These calculated values have been blurred a little, so none is exact.

[approximate r2SCAN meta-GGA] The E<sub>seg</sub>,min for Ir solute in Ru at 900 K is -0.08 eV.
In this work, the E<sub>seg</sub>,min for Ge solute in Pt at 650 K at the approximate r2SCAN meta-GGA level is about -1.19 eV.
The E<sub>seg</sub>,min for Li in Rh at 900 K, according to approximate r2SCAN meta-GGA, is -0.28 eV.
For Cd solute in Ti at 900 K, the E<sub>seg</sub>,min expected from approximate r2SCAN meta-GGA is about 0.0 eV.
